Values estimated by a neural network for materials that may not exist (not first-principles results)

Ta3Cu2Ge3Au (111) surface [P4/nmm] by ML-RPBE → ΔE_HCOO* (RPBE) -2.04 eV
DyV7In7Au21 [I4/mmm] by ML-DFT (r2SCAN) → plasma frequency ω_p 2.85 eV
Ge17Sb11S72 glass (at.%) by ML-r²SCAN+D3 (remark: a learned potential made the glass) → ΔE_form -0.18 eV/atom
junction between β-Al0.5Ga1.5O3 and β-Al1.25In0.5Ga0.25O3 (substrate: β-Al0.5In0.5GaO3(010)) by an ML model of a dielectric-dependent hybrid+SOC (remark: this method failed a lab check) → valence-band edge of β-Al0.5Ga1.5O3 above that of β-Al1.25In0.5Ga0.25O3 0.26 eV
FeSbS [P21/c] by ML-DFT (r2SCAN) → elastic shear modulus 108 GPa
2L-Hf2PTe2 by ML-r²SCAN+rVV10 (remark: this method failed a lab check) → work of adhesion 0.355 J/m²
theta-AlF3, lithium interstitial by ML-DD-RSH-CAM (remark: further charges may be stable) → ε(0/+) − E_v 8.97 eV
LaNbB12 [P4/mmm] by ML-DFT (r2SCAN) → formation energy from the elements -0.36 eV/atom
film of tetragonal BaTiO3(210) on hexagonal KSnAs(10-10) by ML-r²SCAN+rVV10 with HSE06 band edges → valence-band edge of BaTiO3 above that of KSnAs -3.41 eV
C15K9F5N2O [Pna21] by ML-r²SCAN+rVV10 → electron band mass 3.9 m₀
NiPd7S8 (011) surface [P2] by ML-DFT (r2SCAN) → E_ads(F) from r2SCAN 0.14 eV
amorphous Ho0.8Zr0.2O1.37N0.15 on GaSb by ML-r²SCAN with hybrid band edges (remark: a learned potential made the glass; this method failed a lab check; 4f levels left out) → conduction-band offset ΔE_c (barrier for electrons) 2.02 eV
amorphous Al62P25Zr8Cr5 by ML-DFT (r2SCAN) (remark: a learned potential made the glass; the modulus is about 15% above a fully relaxed glass's) → Young's modulus of elasticity 102 GPa
LaNi3/GaN(10-10) metal-semiconductor junction by ML-DFT (r2SCAN) → interfacial energy σ 0.42 J/m²
ScTeCo2B2 [P-4m2] by ML-DFT (r2SCAN) → elastic shear modulus 68 GPa
Ni43Au14BeSi [P3], neutral beryllium-site vacancy, beryllium-rich environment by ML-DFT (r2SCAN) → E_form 1.61 eV
SiMoO4 (11-1) surface [C2/m] by ML-r²SCAN+rVV10 → electron work function 5.57 eV
LiLaSe2 [R-3m] by ML-hybrid DFT (HSE06) → predicted E_gap 2.48 eV
Na3Ir3Se2 [R-3m] by ML-hybrid DFT (HSE06) → predicted E_gap 0.00 eV
Zr0.76Ca0.16Hf0.08O0.583N0.838 glass by ML-r²SCAN with HSE06's shift (remark: a learned potential made the glass; this method failed a lab check) → predicted optical gap E_opt from Tauc extrapolation 2.90 eV
La3Ag4Zn2 [C2/m] by ML-DFT (r2SCAN) → plasma frequency ω_p 3.69 eV
hcp Os(0001) deposited on monoclinic La2Si2O7(100) by ML-r²SCAN+rVV10 with HSE06 band edges (remark: this method failed a lab check) → n-type barrier height 3.63 eV
Ca5C2N6 [C2/c] by ML-DFT (r2SCAN) → ε_s 14.1
BaCa2GeS4 [P21/c] by ML-DFT (r2SCAN) → electronic part of the relative permittivity at the r²SCAN level 5.36
Rh2PdGe2 (211) surface [P4/mbm] by ML-DFT (r2SCAN) → electron work function 4.78 eV
Ag16BiGa7Al8Te32 [I-4] by ML-HSEsol → predicted E_gap 1.28 eV
In2Ag5Sn3 [Ibam], (010) surface by ML-DFT (r2SCAN) → electron work function 4.27 eV
RbTlS2 [I4/mcm] by ML-hybrid DFT (HSE06) → predicted E_gap 2.29 eV
CaYNiTaO6 [P21] by ML-r²SCAN+U → elastic shear modulus 82 GPa
single-layer SnS2/Os(0001) by ML-r²SCAN+rVV10 with HSE06 band edges (remark: this method failed a lab check) → n-type barrier height 0.76 eV
Nb3VAsBr6Cl3O8 [R3], (01-15) surface, from the bulk band edges by ML-hybrid DFT (HSE06) → ionization energy 7.92 eV
Ir(001)/SrSnO3(001) interface by ML-r²SCAN+rVV10 (remark: this method failed a lab check) → interfacial work of separation 2.31 J/m²